Estimated by a model fitted to DFT

compound & symmetry & system & theory & remark & result \\
\hline
GaN & - & fluorine–potassium defect pair (F$_\text{N}$–K$_\text{Ga}$) & surrogate HSE06 & shallow levels aren't counted & transition level above valence band (+2/+1) 0.23 eV \\
4H-SiC & - & boron–magnesium defect pair (B$_\text{C}$–Mg$_\text{Si}$) & surrogate HSE06 & shallow levels aren't counted & transition level above valence band (-1/-2) 1.76 eV \\
m-HfO$_2$ & - & zirconium–hydrogen defect pair (Zr$_\text{Hf}$–H$_\text{i}$) & estimated HSE06 & shallow levels aren't counted & transition level above valence band (+1/-1) 4 eV \\
diamond (C) & - & titanium–potassium defect pair (Ti$_\text{C}$–K$_\text{i}$) & ML-predicted HSE06 & shallow levels aren't counted & transition level above valence band (0/-1) 5.2 eV \\
α-Al$_2$O$_3$ & #167 & indium–zinc defect pair (In$_\text{Al}$–Zn$_\text{Al}$) & ML-HSE06 & shallow levels aren't counted & transition level above valence band (0/-1) 1.07 eV \\
Si & - & palladium–antimony defect pair (Pd$_\text{Si}$–Sb$_\text{Si}$) & estimated HSE06 & shallow levels aren't counted & transition level above valence band (0/-1) 1.01 eV \\
beta-Ga$_2$O$_3$ & #12 & titanium–yttrium defect pair (Ti$_\text{Ga}$–Y$_\text{Ga}$) & ML-HSE06 & shallow levels aren't counted & transition level above valence band (+1/0) 3.62 eV \\
monoclinic ZrO$_2$ & #14 & aluminum–lithium defect pair (Al$_\text{Zr}$–Li$_\text{Zr}$) & estimated HSE06 & shallow levels aren't counted & transition level above valence band (-2/-4) 2.18 eV \\